Approximate values from a learned model for real and hypothetical materials

Ag25Br21F14 (space group Cmmm)
functional: ML-r2SCAN+rVV10
633 nm reflectance: 9.0 %